| compound | space group | theory | remark | result |
|---|---|---|---|---|
| W2PdPt | I4/mmm | ML-r2SCAN meta-GGA | - | reflectance dip wavelength 468 nm |
| LiK(SO4)2 | Cc | ML-r2SCAN meta-GGA | - | r2SCAN gap without SOC 4.86 eV |
| Zr3Ge8Cu | R3m | ML-r2SCAN meta-GGA | - | spectral width of the indefinite-permittivity range 0.000 eV |
| Ga3Sn15Cl2 | I4/mmm | ML-r2SCAN meta-GGA | - | reflectance dip wavelength 584 nm |
| Ag2PC | Pmmn | ML-r2SCAN meta-GGA | - | square root of the mean-square Fermi velocity 7.68 ×10⁵ m/s |
| BaHf3Fe8 | R3m | ML-r2SCAN meta-GGA | - | energy of formation including the spin-orbit interaction 0.00 eV per atom |
| Cs2BeF4 | I4/mmm | ML-r2SCAN shifted to the HSE06 gap | - | maximum theoretical PV efficiency for a 0.5-micrometer-thick absorber (direct absorption only) 0.0 % |
| Rb3VO4 | Imm2 | ML-r2SCAN meta-GGA | - | r2SCAN gap without SOC 4.16 eV |
| melt-quenched amorphous S-Te-As (40 at.% Te and 5 at.% As, balance S) | - | ML-r2SCAN+rVV10 | a learned potential made the glass | mean coordination number 2.2 |
| Pd3Pb3Bi4 | R-3 | ML-r2SCAN+rVV10 | - | absorptive part of the interband relative permittivity at 1 eV 58 |
| K2InGaSe4 | C2/c | ML-r2SCAN+rVV10 | - | density of states effective mass for electrons 0.30 mₑ |
| Hf2VCo3 | R-3m | ML-r2SCAN meta-GGA | - | modulus of elasticity in tension 218 GPa |